Machine-learning estimates, not calculations

formula  symmetry  system  theory  remark  result
HfZrO4  Pc  interstitial Li next to interstitial Li, an ordered alloy  ML-HSE06  -  neutral binding energy 0.57 eV
zinc-blende SiGe  -  complex of one Sn atom in place of a host Si atom and P substituting for Ge at nearest-neighbour separation, an ordered alloy  ML-predicted HSE06  -  binding energy (positive if they attract) (P_Ge(+1) + Sn_Si(0) + e⁻ → P_Ge–Sn_Si(0)) 0.29 eV
alpha-quartz SiO2  P3221  Na at a site normally held by Si as a nearest neighbour of C substituting for O  estimated HSE06  -  pair binding energy for a Fermi level at mid-gap 4.31 eV
La2O3  -  Li_La–V_La pair, q = -5, hexagonal  ML-predicted r2SCAN  -  kinetic barrier to long-range diffusion 1.16 eV
monoclinic HfO2  P21/c  interstitial F atom paired with an extra Mn atom between lattice sites at nearest-neighbour distance  ML-HSE06  -  binding energy at E_F = mid-gap 0.79 eV
rhombohedral LaAlO3  -  Sb at an Al site paired with substitutional Sb on the La sublattice  surrogate HSE06  shallow levels aren't counted  (0/-2) level measured from the valence band maximum 4.56 eV
bixbyite In2O3  Ia-3  nearest-neighbour configuration of Li on the In sublattice and one Ti atom in place of a host In atom  ML-HSE06  -  binding energy with pair and constituents neutral 2.3 eV
beta-Si3N4  -  nearest-neighbour configuration of Ti occupying one Si site and the Lu-on-Si substitution  estimated HSE06  shallow levels aren't counted  transition level above valence band (-1/-2) 4.24 eV
rutile TiO2  P42/mnm  S on the O sublattice with an extra H atom between lattice sites as its nearest neighbour  ML-predicted HSE06  -  binding energy associated with S_O(+6) + H_i(+1) → S_O–H_i(+7) 0.07 eV
4H-SiC  -  Ga at a site normally held by Si directly beside one K atom in place of a host C atom  estimated HSE06  shallow levels aren't counted  ε(+1/0) − E_V 1.35 eV
quartz-type GeO2  -  Be_Ge-Y_Ge pair  estimated HSE06  -  neutral-state association energy 2.2 eV
Al2O3  C2/m  Br substituting O and migrating via a O vacancy with charge +1, θ-phase  surrogate HSE06  -  diffusion barrier 4.35 eV